{"formula": "intermetallic La₂RhAuGa", "sg": "P2₁/m", "xc": "ML-r2SCAN", "formation energy [eV per atom]": -0.81}
{"formula": "tungsten phosphide (W₂P)", "sg": "P-31m", "case": "(10-10)-oriented surface", "xc": "ML-r2SCAN", "work function [eV]": 4.50}
{"formula": "interface between crystalline Nb₃MoC₄ and a-SiO₂", "xc": "ML-r2SCAN", "remark": "a learned potential made the glass; this method failed a lab check", "effective work function [eV]": 4.13}
{"formula": "Sr3CaO4", "sg": "Cmmm", "case": "N on O's site, in the growth that favours it most", "xc": "ML-r2SCAN with HSE06 band edges", "remark": "further charges may be stable", "formation energy with Fermi level in mid gap [eV]": 0.97}
{"formula": "Al₃O₃(VO₄)", "sg": "R3m", "xc": "ML-r2SCAN", "mean lattice thermal conductivity with one isotope of each element at 300 K by the Boltzmann equation in r2SCAN [W/(m K)]": 8.5}
{"formula": "W (110)/single-layer WSe₂", "xc": "ML-r2SCAN+rVV10", "unrelaxed work of separation [J/m²]": 1.26}
{"formula": "SrCa5O6", "sg": "C2/m", "case": "interstitial H", "xc": "an ML model of the study of a defect (r2SCAN, against HSE06's band edges)", "remark": "further charges may be stable", "defect's formation energy in mid-gap, under the growth that favours it [eV]": 1.46}
{"formula": "calcium titanium nitride (Ca₅Ti₂N₆)", "sg": "P-1", "xc": "ML-r2SCAN", "formation energy [eV per atom]": -1.42}
{"formula": "cesium yttrium sulfide (Cs₉YS₆)", "sg": "I4/m", "xc": "ML-r2SCAN+rVV10", "electron effective mass [electron masses]": 0.45}
{"formula": "sodium cobalt aluminum fluoride (NaCo₂AlF₈)", "sg": "Cmmm", "xc": "ML-r2SCAN+U", "electron effective mass [electron masses]": 38}
{"formula": "amorphous Te78Al13La9 oxynitride with 20% N", "xc": "ML-r2SCAN+rVV10", "remark": "a learned potential made the glass", "density [g/cm³]": 5.32}
{"formula": "interface between ErS and GaP (001)", "xc": "ML-r2SCAN with HSE06 band edges", "remark": "this method failed a lab check; 4f levels left out", "electron barrier [eV]": 1.18}
{"formula": "Al₂TeO₆(0001) surface", "sg": "P321", "case": "from the bulk band edges", "xc": "ML-r2SCAN", "ionization energy [eV]": 7.94}
{"formula": "Sr₂CN₂", "sg": "I4/mmm", "xc": "ML-r2SCAN and HSE06", "electronic permittivity": 3.96}
{"formula": "LiCoO₂ (0001)/Cu₃TaS₄ (100) interface", "xc": "ML-r2SCAN+rVV10 with HSE06 band edges", "valence offset (film less substrate) [eV]": -0.03}
{"formula": "Rb2TlInSe4", "sg": "I-42m", "case": "Li on Tl's site", "xc": "ML-r2SCAN with HSE06 band edges", "remark": "further charges may be stable", "transition level above valence band (0/-1) [eV]": 0.70}
{"formula": "Li5Ta5MoO18", "sg": "P1", "xc": "ML-r2SCANh", "remark": "without LO-TO splitting", "highest zone-center phonon [cm⁻¹]": 975}
{"formula": "Na₄Ba₃SrTi₄Ta₄Se₂₄", "sg": "R3m", "xc": "ML-r2SCAN", "electronic permittivity by r2SCAN": 10.0}
{"formula": "V2W2Al", "sg": "C2/m", "xc": "ML-r2SCAN", "plasma frequency [eV]": 3.04}
{"formula": "intermetallic Mn₆In₂Fe", "sg": "P-62m", "xc": "ML-r2SCAN", "estimated band gap [eV]": 0.00}
{"formula": "amorphous AlSiON (22.7 at.% Al, 17.1 at.% Si, 43.9 at.% O and 16.2 at.% N)", "xc": "ML-HSE06", "remark": "a learned potential made the glass", "estimated gap with tail states [eV]": 4.42}
{"formula": "interface between VP and Ga₂AsSb (110)", "xc": "ML-r2SCAN with HSE06 band edges", "remark": "this method failed a lab check", "electron barrier [eV]": 0.16}
{"formula": "Sc3Rh4Cu", "sg": "P4/mmm", "case": "(201) surface", "xc": "an ML model of the study of adsorption in HSE06 (starting from r2SCAN's structures)", "adsorption energy of H by HSE06 [eV]": -1.02}
{"formula": "amorphous Zn41In35Sn24 oxide", "xc": "ML-r2SCAN+rVV10", "remark": "a learned potential made the glass", "density [g/cm³]": 6.42}